Learned estimates of DFT results (not first-principles results)

[ML-r²SCAN+U+rVV10] Be3CuPb3Cl14 [Cmcm]: estimated band gap = 1.43 eV
[ML-r2SCAN] a-LaSiMgON (28 at.% La, 10.3 at.% Si, 2.9 at.% Mg, 45.9 at.% O and 13 at.% N) (remark: a learned potential made the glass): static dielectric constant = 22.1
[ML-r2SCAN] Br dissolved in Ta at 900 K: free energy of segregation to grain boundaries = -1.52 eV
[ML-r2SCAN] AgAlSnS4 [I-4]: bulk modulus = 36.0 GPa
[ML-r²SCAN, from the Fermi surface] V5Co5Te2S2 [P-1]: mean plasma frequency = 1.09 eV
[ML-r2SCAN] KAg2SbS4 [P3_221]: shear modulus = 11.9 GPa
[ML-r2SCAN] Co2Ir3RhS8 [Fm-3m], paired Co-on-Rh and Rh-on-Co antisites, charge: 0: energy to exchange two nearby atoms = 0.22 eV
[ML-r2SCAN] NbInNi8O11 [P-31m]: estimated band gap = 0.07 eV
[ML-r2SCAN] YV4N5(112) surface [I4/mmm]: work function = 3.08 eV
[ML-HSE06] Li3Zn2SbO6 [C2/m], Te(Sb) defect (remark: further charges may be stable): transition level above valence band (+1/0) = 3.77 eV
[ML-r²SCAN+rVV10] Na4PdC2S8 [P-1], neutral Vac(Pd) defect, Pd-rich conditions: formation energy = 2.10 eV
[ML-HSE06] Na2YAlO4(10-11) surface [R-3m], from the bulk band edges: ionization potential = 4.96 eV